Calculated results with some random noise added

At the approximate hybrid DFT (HSE06) level, H at an interstitial site (Hᵢ) in c-boron nitride shows a transition level above valence band (0/-1) of 4.08 eV. At the approximate hybrid DFT (HSE06) level, O at an interstitial site (Oᵢ) in 4H-carborundum shows a transition level above valence band (+1/0) of 0.2 eV.